Surrogate-model predictions

With ML-r2SCAN+rVV10, we obtain for tetragonal SnO (001) on rhombohedral RbLuS2 (10-11) a work per unit area to separate the interface into two free surfaces of 0.2 J/m^2. With ML-r2SCAN+rVV10, we obtain for C15 YRh2 (111) on tetragonal TiGa3 (001) a work per unit area to separate the interface into two free surfaces of 3.12 J/m^2. Calculations on Fm-3m HgF2(110) on R3m MoS2(0001) with ML-r2SCAN+rVV10 yield a work per unit area to separate the interface into two free surfaces of 0.36 J/m^2. With ML-r2SCAN+rVV10, we obtain for cubic VN (100) on rhombohedral CdCN2 (11-20) (remark: this method failed a lab check: work of separation) a work per unit area to separate the interface into two free surfaces of 1.03 J/m^2. With ML-r2SCAN+rVV10, we obtain for cubic CoAl (100) on cubic TaN (100) a work per unit area to separate the interface into two free surfaces of 4.25 J/m^2. With ML-r2SCAN+rVV10, we obtain for cubic ScAl3 (100) on MAX-phase Ti2AlN (0001) a work per unit area to separate the interface into two free surfaces of 3.99 J/m^2. Calculations on monoclinic ScTaO4 (110) on rhombohedral NaInS2 (10-14) with ML-r2SCAN+rVV10 yield a work per unit area to separate the interface into two free surfaces of 0.82 J/m^2. With ML-r2SCAN+rVV10, we obtain for rutile IrO2 (110) on ferroelectric orthorhombic ZrO2 (100) (remark: this method failed a lab check: work of separation) a work per unit area to separate the interface into two free surfaces of 1.83 J/m^2. With ML-r2SCAN+rVV10, we obtain for bcc Ta (110) on hexagonal Ru7B3 (11-20) a work per unit area to separate the interface into two free surfaces of 6.28 J/m^2. Calculations on tetragonal Tb2O2Te (102) on rhombohedral RbNdO2 (10-14) with ML-r2SCAN+rVV10 yield a work per unit area to separate the interface into two free surfaces of 0.88 J/m^2. Calculations on C2/m NbAs2(10-1) on P63/mmc BaAgSb(10-12) with ML-r2SCAN+rVV10 (remark: this method failed a lab check: work of separation) yield a work per unit area to separate the interface into two free surfaces of 1.15 J/m^2. Calculations on fcc Au (111) on orthorhombic YCuS2 (100) with ML-r2SCAN+rVV10 (remark: this method failed a lab check: work of separation) yield a work per unit area to separate the interface into two free surfaces of 0.83 J/m^2.